According to ML-r2SCAN+rVV10, the Al3Sc (111)–YTaO4 (010) (M′-fergusonite structure) interface (remark: this method failed a lab check) has a work of separation of 0.77 J/m².
According to ML-r2SCAN+rVV10, the Na (110)–MgF2 (110) (rutile structure) interface (remark: this method failed a lab check) has a work of separation of 0.48 J/m².